A fitted model's guesses:

ML-r2SCAN meta-GGA gives Mn at infinite dilution in Al a heat of solution from its element of -0.61 eV.